{"compound": "Pt₄AgSb", "space_group": "Cmmm, No. 65", "method": "ML-r²SCAN", "formation energy [eV per atom]": -0.15}
{"compound": "ordered Cd₀.₂₅Mg₀.₇₅Te", "space_group": "P-43m, No. 215", "method": "ML-HSEsol", "electronic permittivity": 5.51}
{"compound": "CdCN2", "space_group": "Pna21", "system": "N vacancy", "method": "ML-HSE06", "remark": "further charges may be stable", "transition level above valence band (+1/0) [eV]": 2.70}
{"compound": "amorphous Sb16Ag20Si53Se11", "method": "ML-r2SCAN+rVV10", "remark": "a learned potential made the glass", "Young's modulus [GPa]": 64}
{"compound": "cubic SrCl₂(110) deposited on cubic BaSnO₃(110)", "method": "ML-r2SCAN+rVV10 with HSE06 band edges", "valence offset (film less substrate) [eV]": -0.37}
{"compound": "BiMgLi", "space_group": "C2/c, No. 15", "method": "ML-r2SCAN+rVV10", "bulk modulus [GPa]": 33.7}
{"compound": "ThCrBaN₄(001)", "space_group": "P2₁/m, No. 11", "method": "ML-r²SCAN", "ionization energy [eV]": 2.52}
{"compound": "a-ZrO₂/Si₃Ge gate stack", "method": "ML-r2SCAN with hybrid band edges, after melting in r2SCAN", "remark": "this method failed a lab check", "electron barrier [eV]": 1.31}
{"compound": "RaAgTeF", "space_group": "P4/nmm", "method": "ML-r2SCAN+rVV10", "electron effective mass [electron masses]": 0.263}
{"compound": "Ag4Ni5", "space_group": "I4/mmm", "method": "ML-r²SCAN", "formation energy [eV per atom]": 0.20}
{"compound": "Hg₈Ag₈Gd₂Ge₁₅P₁₅", "space_group": "P-1, No. 2", "method": "ML-r2SCAN+rVV10", "shear modulus [GPa]": 22.9}
{"compound": "TaFe₂Te₃ homobilayer", "method": "ML-r2SCAN+rVV10", "remark": "this method failed a lab check", "work of separation [J/m²]": 0.340}
{"compound": "amorphous Ge16Sb19Te65", "method": "an ML model of a learned potential", "density [g/cm³]": 5.74}
{"compound": "a-Al₂O₃ with a Mo₃Al metal gate", "method": "ML-r²SCAN", "remark": "a learned potential made the glass", "unrelaxed work of separation [J/m²]": 1.79}
{"compound": "amorphous Al74Zr26 oxide", "method": "ML-r2SCAN+rVV10", "remark": "a learned potential made the glass", "formation energy [eV/atom]": -3.35}
{"compound": "Ag", "space_group": "P6₃/mmc, No. 194", "system": "dilute Hf dopant", "method": "ML-r²SCAN", "heat of solution from its element [eV]": 0.69}
{"compound": "AlCo₂B₂", "space_group": "Cmmm, No. 65", "method": "ML-GGA-PBEsol", "shear modulus [GPa]": 101}
{"compound": "Mo19Si5", "space_group": "Pmmm", "method": "ML-r²SCAN", "predicted band gap [eV]": 0.00}
{"compound": "SnCl₃", "space_group": "Cmcm, No. 63", "method": "ML-r²SCAN", "hole mass [m_e]": 2.09}
{"compound": "LuSeO₄", "space_group": "Pc, No. 7", "method": "ML-r²SCAN", "electron effective mass [electron masses]": 2.50}
{"compound": "TaSi3Ni13Pt6", "space_group": "C2/c", "method": "ML-r²SCAN", "predicted band gap [eV]": 0.00}
{"compound": "a-Al₂O₃ with a PtIn metal gate, with 7 O/nm² at the interface", "method": "ML-r²SCAN", "remark": "a learned potential made the glass; this method failed a lab check", "effective work function [eV]": 5.58}
{"compound": "amorphous Si59B23K18 oxide", "method": "ML-r2SCAN+rVV10", "remark": "a learned potential made the glass", "Young's modulus [GPa]": 38.3}
{"compound": "TcRu₁₁O₄₈", "space_group": "P1, No. 1", "system": "P on the O site", "method": "ML-r2SCAN with HSE06 band edges", "remark": "further charges may be stable", "transition level above valence band (0/-1) [eV]": 2.26}